Machine-learning estimates, not calculations

α-Al2O3 (space group R-3c), nearest-neighbor pair of Mg on the Al site and Lu in place of one Al atom / surrogate HSE06 (remark: shallow levels aren't counted) / transition level above valence band (+2/+1) 0.06 eV